# Approximate values from a learned model for known or invented materials (not first-principles results)

Crystal; Space group; Case; Functional; Remark; Result
a-Al₂O₃ covered by TiY; -; -; ML-r²SCAN; a learned potential made the glass; unrelaxed W_sep 3.85 J m-2
Gd₂Mo₃O₁₂; No. 32; vacancy-mediated O self-diffusion, ion charge: -2, path: the easiest; ML-r2SCAN on a learned potential's paths; -; migration barrier 0.79 eV
WMo₂; No. 141; neutral vacant W site, W-rich regime; ML-r²SCAN; -; defect formation enthalpy ΔH_f 3.13 eV
Zn; No. 225; isolated Ga solute atom; ML-r²SCAN; -; heat of solution ΔH_sol from the pure element 0.18 eV